InBi on top of AlGaAs2 (001) / ML-r2SCAN meta-GGA / interface energy 0.54 J m⁻²